These calculated values have been blurred a little, so none is exact

crystal & case & functional & remark & migration energy (E_m) for three-dimensional transport [eV] \\
\hline
Si & diffusion of Si-site Ga via Si vacancies, q=-1, unpaired electrons: 2 & approximate r2SCAN & - & 1.11 \\
cuprite Cu2O & diffusion of interstitial As, q=-1 & approximate r2SCAN & The lowest form's or the saddle's largest moves, in the smaller cell and then in HSE06, add up to over 0.8 Å, so HSE06's value is less sure & 0.78 \\